Calculated results with some random noise added

We ran approximate DFT-HSE06 on a complex of Ge replacing Ga and S replacing O in β-Ga2O3 [C2/m] and found that its transition level below conduction band (+3/+1) is 2.94 eV.
We ran approximate DFT-HSE06 on P on Te's site next to a vacancy of Cd in zinc-blende CdTe [F-43m] (remark: the host may rearrange around P_Te–v_Cd(-1); P_Te–v_Cd can rearrange into a lower defect) and found that its transition level below conduction band (-1/-2) is 0.3 eV.
We ran approximate DFT-HSE06 on a complex of B replacing Al and Zr replacing Al in AlN (remark: some electrons of B_Al–Zr_Al(-2) may be the host's own) and found that its transition level below conduction band (-1/-2) is 0.05 eV.
When a complex of Ge replacing Zr and Mg replacing Zr in monoclinic ZrO2 [P2_1/c] is calculated with approximate DFT-HSE06 (remark: the host may rearrange around Ge_Zr–Mg_Zr(0)), the transition level below conduction band (0/-2) is 4.12 eV.
When a complex of C replacing Al and an O self-interstitial in sapphire (Al2O3) is calculated with approximate DFT-HSE06, the transition level below conduction band (+1/-1) is 5.41 eV.
We ran approximate DFT-HSE06 on Hf on Si's site next to interstitial Na in alpha-quartz SiO2 [P3221] (remark: the host may rearrange around Hf_Si–Na_i(-1)) and found that its transition level below conduction band (+1/-1) is 1.87 eV.
When a complex of Mg replacing B and Si replacing B in hexagonal BN is calculated with approximate DFT-HSE06 (remark: the host may rearrange around Mg_B–Si_B(-1)), the transition level below conduction band (0/-1) is 1.17 eV.
We ran approximate DFT-HSE06 on a complex of F replacing O and W replacing In in InGaZnO4 [P2/m] (alloy in an ordered configuration) (remark: at or just beyond a band edge in HSE06) and found that its transition level below conduction band (+2/+1) is -0.12 eV.
We ran approximate DFT-HSE06 on a complex of N replacing C and S replacing C in 4H-SiC [P6_3mc] and found that its transition level below conduction band (+1/0) is 0.27 eV.
We ran approximate DFT-HSE06 on Ca on Sn's site in rutile SnO2 [P42/mnm] and found that its transition level below conduction band (0/-1) is 2.25 eV.
When a complex of O replacing P and a P vacancy defect in InP is calculated with approximate DFT-HSE06 (remark: the host may rearrange around O_P–v_P(+2); the host may rearrange around O_P–v_P(0)), the transition level below conduction band (+2/0) is 0.88 eV.